Surrogate-model predictions

1. CoAl (110)/Si-terminated La2SiO5 (010) (X1 oxyorthosilicate type): ML-predicted r2SCAN+rVV10 (remark: this method failed a lab check: a work of adhesion's change between two substrates) work of separation 0.9 J/m²
2. Fm-3m ThN(100) on Pna21 BiInO3(110): ML-predicted r2SCAN+rVV10 (remark: this method failed a lab check: work of separation) work of separation 2.57 J/m²
3. I41/amd Sn(110) on Cmcm V2B3(111): ML-predicted r2SCAN+rVV10 work of separation 2.11 J/m²
4. NiSi (001) grown on Ba2ZnSb2 (010): ML-predicted r2SCAN+rVV10 (remark: this method failed a lab check: work of separation) work of separation 1.3 J/m²
5. TbTe (100) grown on Ba2ZnN2 (101): ML-predicted r2SCAN+rVV10 (remark: this method failed a lab check: work of separation) work of separation 0.81 J/m²
6. Zr3GeO8 (103) grown on Pr2O2S (01-11): ML-predicted r2SCAN+rVV10 work of separation 1.47 J/m²
7. RuO2 (101) grown on Fe3C (110): ML-predicted r2SCAN+rVV10 work of separation 3.71 J/m²
8. Ce (001)/WO2 (111) (tugarinovite type): ML-predicted r2SCAN+rVV10 (remark: this method has passed no lab check, and failed one on pairs that react) work of separation 2.63 J/m²
9. PtP2 (110) grown on SrTiO3 (110): ML-predicted r2SCAN+rVV10 work of separation 1.24 J/m²
10. Ni3Ge (111) grown on rhombohedral Al2O3 (0001): ML-predicted r2SCAN+rVV10 (remark: this method failed a lab check: work of separation) work of separation 1.15 J/m²
11. W5Si3 (110) grown on Cu3Sn (100): ML-predicted r2SCAN+rVV10 work of separation 3.33 J/m²
12. ThTe (111) grown on Ta3AlC2 (0001): ML-predicted r2SCAN+rVV10 work of separation 2.86 J/m²
13. YIr2 (110) grown on ZrMo2 (110): ML-predicted r2SCAN+rVV10 work of separation 5.99 J/m²
14. Cmcm ScSi(001) on Fm-3m Cu(100): ML-predicted r2SCAN+rVV10 work of separation 2.75 J/m²
15. Fm-3m Co(110) on Pnma Sr3SiO(001): ML-predicted r2SCAN+rVV10 (remark: this method failed a lab check: work of separation) work of separation 1.69 J/m²
16. TaB2 (10-11) grown on ErNiSb (110): ML-predicted r2SCAN+rVV10 (remark: this method failed a lab check: work of separation) work of separation 2.42 J/m²